These calculated values have been blurred a little, so none is exact.

Estimated metastable (2+/1+) CTL below the CBM for an oxygen divacancy (Vac_O–Vac_O) in alpha-SnO (#129) (approximate HSE06): about 0.06 eV.
The approximate HSE06 result for the metastable (4+/3+) CTL below the CBM of the complex formed by Mg at the Al position and C at the N position (Mg_Al–C_N) in w-AlN (remark: C_N–Mg_Al(+4) can rearrange into a lower defect; C_N–Mg_Al(+4) may not be converged) is 5.07 eV.
Modelling the complex formed by the H interstitial and N at the O position (Hᵢ–N_O) in cubic Sc₂O₃ (#206) with approximate HSE06, one finds that the metastable (1-/2-) CTL below the CBM is 2.0 eV.
Our approximate HSE06 estimate of the metastable (6+/5+) CTL below the CBM for N on O's site next to Si on Hf's site in HfZrO4 (Pc, an ordered alloy) (remark: N_O–Si_Hf(+5) has rearranged away from the named sites; N_O–Si_Hf(+5) may not be converged) is about 5.19 eV.
For the complex formed by an O vacancy defect and C at the O position (Vac_O–C_O) in bixbyite In₂O₃ (remark: the host may rearrange around C_O–v_O(+4)), the metastable (4+/3+) CTL below the CBM at the approximate HSE06 level of theory is about 0.51 eV.
Density functional theory with approximate HSE06 puts the metastable (1+/0) CTL below the CBM for the complex formed by the H interstitial and an As-on-Ga antisite defect (Hᵢ–As_Ga) in ZB GaAs at about -0.14 eV.
For the complex formed by F at the O position and Ba at the Hf position (F_O–Ba_Hf) in monoclinic HfO₂ (#14) (remark: the host may rearrange around Ba_Hf–F_O(+1)), approximate HSE06 gives the metastable (1+/0) CTL below the CBM as 4.0 eV.
With the approximate HSE06 functional, the metastable (1-/2-) CTL below the CBM for the complex formed by S at the O position and Mg at the Hf position (S_O–Mg_Hf) in monoclinic HfO₂ works out to 3.5 eV.
Note that the approximate HSE06 metastable (3+/2+) CTL below the CBM for N at the O position (N_O) in rutile SnO₂ is about 2.42 eV.
We report the approximate HSE06 metastable (1-/2-) CTL below the CBM for Cd on Ga's site next to interstitial H in zinc-blende GaP (F-43m) as 0.43 eV.
Our approximate HSE06 estimate of the metastable (0/1-) CTL below the CBM for Si on Al's site in α-Al2O3 (R-3c) is 2.23 eV.
